Surrogate-model predictions

According to ML-predicted HSE06, a C-on-Hf substitution next to Cu in an interstitial position in baddeleyite-type hafnium oxide (remark: shallow levels aren't counted) has an E_CBM - E(4+/3+) of 5.59 eV.